monoclinic NiAu2ZnO6 (space group C2/c, no. 15) by ML-r2SCAN+U => magnetisation 0.06 T